Estimates for ideal, clean interfaces

Formula & Theory & Remark & Work of separation per unit area [J/m²] \\
\hline
I41/amd Sn(100) on P4/nmm LaCuOSe(101) & ML-r2SCAN+rVV10 & this method failed a lab check: work of separation & 0.6 \\
Ti₂O(0001) (P-3m1)/Bi₂OS₂(001) (P4/nmm) junction & ML-r2SCAN+rVV10 & this method failed a lab check: work of separation & 3.5 \\